Values estimated by a neural network

ML-r2SCAN+rVV10 run on K3Rb3Sb2Se2S6 (R3c) finished: hole mass = 4 m_e
ML-r²SCAN run on SrGeSeO6 (P-31c, no. 163) finished: hole mass = 8 m_e
ML-r2SCAN+rVV10 run on AgMg3Cl8 (C2/m, no. 12) finished: hole mass = 4 m_e
ML-r2SCAN+rVV10 run on P5N5Br10 (P-1, no. 2) finished: hole mass = 5 m_e
ML-r2SCAN+rVV10 run on Be2PdBr6 (Pmna) finished: hole mass = 4 m_e
ML-r2SCAN+rVV10 run on AgBiCaTe3 (P21/m) finished: hole mass = 0.7 m_e
ML-r2SCAN+rVV10 run on KErBeSe3 (Cmcm) finished: hole mass = 0.6 m_e
ML-r2SCAN+rVV10 run on NaCaHgSb (Cmm2) finished: hole mass = 0.23 m_e